Neural-network predictions for possibly hypothetical materials.

Formula, Theory, Remark, Result
Ba₃P₄ (110) [Fdd2]/BaAu₂O₄ (112) [I4₁/a] heterojunction, ML-r2SCAN+rVV10 with HSE06 band edges, -, ΔE_v (Ba₃P₄ relative to BaAu₂O₄) 1.50 eV
InN (0001)A [P6₃mc]/BaO₂ (001) [I4/mmm] heterojunction, ML-r2SCAN+rVV10 with HSE06 band edges, -, ΔE_v (InN relative to BaO₂) 0.56 eV
LiRhO₂ (101̄4) [R3̄m]/Si₃N₄ (101̄0) [P31c] heterojunction, ML-r2SCAN+rVV10 with HSE06 band edges, -, ΔE_v (LiRhO₂ relative to Si₃N₄) 0.28 eV
InGaP₂ (100) [P4̄m2] [zincblende (110)]/Sm₂O₂Se (011̄1) [P3̄m1] heterojunction, ML-r2SCAN+rVV10 with HSE06 band edges, 4f levels left out, ΔE_v (InGaP₂ relative to Sm₂O₂Se) 0.69 eV
CaWO₄ (112) [I4₁/a]/NdBO₃ (101) [Pnma] heterojunction, ML-r2SCAN+rVV10 with HSE06 band edges, 4f levels left out, ΔE_v (CaWO₄ relative to NdBO₃) -0.68 eV
"SrMnO₃ (100) [Pm3̄m]/GeTe (100) [Fm3̄m] heterojunction, lattice match 3", ML-r2SCAN+rVV10 with HSE06 band edges, -, ΔE_v (SrMnO₃ relative to GeTe) -2.01 eV
BiOBr (001) [P4/nmm]/Sr₂Nb₂O₇ (010) [Cmcm] heterojunction, ML-r2SCAN+rVV10 with HSE06 band edges, -, ΔE_v (BiOBr relative to Sr₂Nb₂O₇) -0.50 eV
K₂PdCl₄ (001) [P4/mmm]/TiO₂ (110) [P4₂/mnm] heterojunction, ML-r2SCAN+rVV10 with HSE06 band edges, -, ΔE_v (K₂PdCl₄ relative to TiO₂) 1.99 eV
BaTiSi₃O₉ (112̄0) [P6̄c2]/Ag₂SiS₃ (101̄) [P2₁/c] heterojunction, ML-r2SCAN+rVV10 with HSE06 band edges, -, ΔE_v (BaTiSi₃O₉ relative to Ag₂SiS₃) -2.90 eV
Ag₂BaS₂ (0001) [P3̄m1]/CsPbBr₃ (010) [Pnma] heterojunction, ML-r2SCAN+rVV10 with HSE06 band edges, -, ΔE_v (Ag₂BaS₂ relative to CsPbBr₃) -0.16 eV
LaFeO₃ (110) [Pnma]/SnO₂ (100) [P4₂/mnm] heterojunction, ML-r2SCAN+rVV10 with HSE06 band edges, -, ΔE_v (LaFeO₃ relative to SnO₂) 1.27 eV
"MgTe (112̄0) [P6₃mc]/YNiSb (110) [F4̄3m] heterojunction, lattice match 2", ML-r2SCAN+rVV10 with HSE06 band edges, -, ΔE_v (MgTe relative to YNiSb) -1.87 eV
F-43m CuCl(110) on Cmcm Sr2Ta2O7(010), ML-r2SCAN+rVV10 with HSE06 band edges, -, ΔE_v (CuCl relative to Sr₂Ta₂O₇) 2.57 eV
Zr₂N₂S (0001) [P6₃/mmc]/CuGaO₂ (011̄2) [R3̄m] heterojunction, ML-r2SCAN+rVV10 with HSE06 band edges, -, ΔE_v (Zr₂N₂S relative to CuGaO₂) 0.02 eV
BaAgSb (101̄0) [P6₃/mmc]/Au₂O₃ (110) [Fdd2] heterojunction, ML-r2SCAN+rVV10 with HSE06 band edges, -, ΔE_v (BaAgSb relative to Au₂O₃) 1.55 eV
BaTiO₃ (112̄0) [R3m]/CuInS₂ (110) [I4̄2d] heterojunction, ML-r2SCAN+rVV10 with HSE06 band edges, -, ΔE_v (BaTiO₃ relative to CuInS₂) -2.61 eV
NaMgAs (001) [P4/nmm]/Cu₂O (110) [Pn3̄m] heterojunction, ML-r2SCAN+rVV10 with HSE06 band edges, -, ΔE_v (NaMgAs relative to Cu₂O) 0.12 eV
F-43m ZnS(110) on Fd-3m Ge(100), ML-r2SCAN+rVV10 with HSE06 band edges, -, ΔE_v (ZnS relative to Ge) -2.02 eV
R-3m RbTbS2(10-14) on Pnnm RuP2(010), ML-r2SCAN+rVV10 with HSE06 band edges, 4f levels left out, ΔE_v (RbTbS₂ relative to RuP₂) -0.65 eV
C2/m ZnV2O6(001) on R-3c LaAlO3(11-20), ML-r2SCAN+rVV10 with HSE06 band edges, -, ΔE_v (ZnV₂O₆ relative to LaAlO₃) -0.21 eV
SiC₂N₄ (110) [Pn3̄m]/TaON (100) [P2₁/c] heterojunction, ML-r2SCAN+rVV10 with HSE06 band edges, -, ΔE_v (SiC₂N₄ relative to TaON) 0.08 eV
F-43m ZnSe(100) on I4/mcm SrS2(001), ML-r2SCAN+rVV10 with HSE06 band edges, -, ΔE_v (ZnSe relative to SrS₂) -0.68 eV
RbI (110) [Fm3̄m]/CaZrO₃ (010) [Pnma] heterojunction, ML-r2SCAN+rVV10 with HSE06 band edges, -, ΔE_v (RbI relative to CaZrO₃) 0.94 eV
OsSi (100) [P2₁3]/GaSe (0001) [P6₃/mmc] heterojunction, ML-r2SCAN+rVV10 with HSE06 band edges, -, ΔE_v (OsSi relative to GaSe) 0.95 eV